At the ML-r2SCAN+rVV10 level, orthorhombic NH4H2PO4 shows an estimated bandgap energy of 6.07 eV.